Estimated by a model fitted to DFT

[ML-estimated r2SCAN] La2O3 in P-3m1, migration of interstitial Ba, hexagonal, charge +2: hopping barrier for long-range diffusion = 1.33 eV
[ML-predicted r2SCAN] wurtzite AlN, Se on the N site paired with a N vacancy carrying total charge +2: long-range migration barrier = 4.8 eV
[ML-r2SCAN] GaN in P63mc, tantalum migration by the interstitial mechanism, wurtzite, charge 0: migration barrier = 1.3 eV
[ML-predicted HSE06] zinc-blende InP, +1 state of Au_i: diffusion barrier = 0.62 eV